Machine-learning estimates, not calculations

{"formula": "MgTe (10-10)/Sb2AsS2 (20-1) junction", "xc": "surrogate r2SCAN+rVV10", "work of separation [J/m²]": 0.33}
{"formula": "P-3m1 Nd2O2S(0001) on Fm-3m Li2S(111)", "xc": "surrogate r2SCAN+rVV10", "work of separation [J/m²]": 1.26}
{"formula": "Au(001) on PbF2(111) (fluorite structure)", "xc": "surrogate r2SCAN+rVV10", "remark": "this method failed a lab check: a work of adhesion's change between two substrates", "work of separation [J/m²]": 0.61}
{"formula": "Pb(001) on VSi2(0001) (C40 structure)", "xc": "surrogate r2SCAN+rVV10", "remark": "this method has passed no lab check, and failed one on pairs that react", "work of separation [J/m²]": 1.38}
{"formula": "GdSb (100)/BaS3 (001) junction", "xc": "surrogate r2SCAN+rVV10", "remark": "this method failed a lab check: work of separation", "work of separation [J/m²]": 1.11}
{"formula": "Hf5Si3 (10-10)/ZnSiN2 (010) junction", "xc": "surrogate r2SCAN+rVV10", "remark": "this method failed a lab check: work of separation", "work of separation [J/m²]": 3.21}
{"formula": "MgIn2S4 (100)/Sm2O2Se (01-11) junction", "xc": "surrogate r2SCAN+rVV10", "work of separation [J/m²]": 0.58}
{"formula": "BAs (111)B/YOF (0001) junction", "xc": "surrogate r2SCAN+rVV10", "work of separation [J/m²]": 0.71}
{"formula": "Sb (01-15)/Gd2BiO2 (101) junction", "xc": "surrogate r2SCAN+rVV10", "work of separation [J/m²]": 0.5}
{"formula": "SrBiO3 (10-1)/ScNiSb (110) junction", "xc": "surrogate r2SCAN+rVV10", "work of separation [J/m²]": 3.11}
{"formula": "Ta2Se (001)/SiO2 (001) [P4_12_12] junction", "xc": "surrogate r2SCAN+rVV10", "remark": "this method failed a lab check: work of separation", "work of separation [J/m²]": 0.87}
{"formula": "Gd2BiO2 (101)/Bi2Te2S (0001) junction", "xc": "surrogate r2SCAN+rVV10", "remark": "this method failed a lab check: work of separation", "work of separation [J/m²]": 0.53}